Properties predicted by machine learning for materials that may not exist (not first-principles results)

Calculations on interstitial Cu in Se (P3121) with ML-HSE (remark: further charges may be stable) yield a (0/−1) acceptor level below the conduction band of 0.4 eV. With ML-HSE, we obtain for antisite N on the In sublattice in Mg2InPN4 (I-4) (remark: further charges may be stable) a (0/−1) acceptor level below the conduction band of 1.1 eV. Calculations on a Se vacancy defect in Ag3InSc2Se6 (I-4) with ML-HSE (remark: further charges may be stable) yield a (0/−1) acceptor level below the conduction band of 0.1 eV. With ML-r²SCAN with HSE06 band edges, we obtain for an In-on-Cd substitution in CdZnSi2P4 (I-4) (remark: further charges may be stable) a (0/−1) acceptor level below the conduction band of 0.0 eV. Calculations on Fe on O's site in Sr2InSbO6 (P1) with ML-r²SCAN with HSE06 band edges (remark: further charges may be stable) yield a (0/−1) acceptor level below the conduction band of 0.2 eV. With ML-HSE, we obtain for an O-on-Bi substitution in KNa2Bi (Fm-3m) (remark: further charges may be stable) a (0/−1) acceptor level below the conduction band of 0.0 eV. With ML-DD-RSH-CAM, we obtain for a Se vacancy defect in BaZnSe2 (Cm) (remark: further charges may be stable) a (0/−1) acceptor level below the conduction band of 0.3 eV. With ML-r²SCAN with HSE06 band edges, we obtain for a Mn-on-Ga substitution in ordered Ga0.75Al0.25As (P-43m) (remark: further charges may be stable) a (0/−1) acceptor level below the conduction band of 1.5 eV. Calculations on interstitial Nb in TmNbO4 (C2/c) with ML-DD-RSH-CAM (remark: further charges may be stable; 4f levels left out) yield a (0/−1) acceptor level below the conduction band of 1.2 eV. With ML-r²SCAN with HSE06 band edges, we obtain for antisite Cu on the Mg sublattice in Sr2CaMg2Cu2Sb4 (R3c) (remark: further charges may be stable) a (0/−1) acceptor level below the conduction band of 0.7 eV. Calculations on S vacancy in Al5P3S3 (Pmm2) with ML-DD-RSH-CAM (remark: further charges may be stable) yield a (0/−1) acceptor level below the conduction band of 0.6 eV. With ML-DD-RSH-CAM, we obtain for interstitial Ta in YLuTaSbO8 (C2/c) (remark: further charges may be stable) a (0/−1) acceptor level below the conduction band of 1.4 eV.